Estimated by a model fitted to DFT

ML-estimated HSE gives In substituting for Hf adjacent to antisite O on the Zr sublattice in ordered Hf0.5Zr0.5O2 in Pc (ordered alloy structure) (remark: shallow levels aren't counted) a (-3/-5) CTL below the CBM of 1.26 eV.

ML-predicted HSE predicts that Sr substituting for Hf adjacent to F in an interstitial position in o-hafnium oxide in Pca2_1 (remark: shallow levels aren't counted) has a (0/-1) CTL below the CBM of 5.15 eV.

estimated HSE gives a vacancy of Si next to interstitial Co in 4H-SiC in P63mc (remark: shallow levels aren't counted) a (-1/-2) CTL below the CBM of 0.63 eV.

surrogate HSE predicts that P substituting for N adjacent to Ti substituting for B in h-boron nitride (remark: shallow levels aren't counted) has a (+3/+1) CTL below the CBM of 5.46 eV.

ML-estimated HSE gives Ge on Zr's site next to Mg on Si's site in ZrSiO4 in I41/amd (remark: shallow levels aren't counted) a (+1/0) CTL below the CBM of 5.7 eV.

ML-HSE predicts that Cr in an interstitial position adjacent to Fe in an interstitial position in rutile tin dioxide in P4_2/mnm (remark: shallow levels aren't counted) has a (+6/+5) CTL below the CBM of 2.65 eV.

ML-HSE predicts that Mg substituting for Al adjacent to F in an interstitial position in theta-alumina (remark: shallow levels aren't counted) has a (+1/0) CTL below the CBM of 6.39 eV.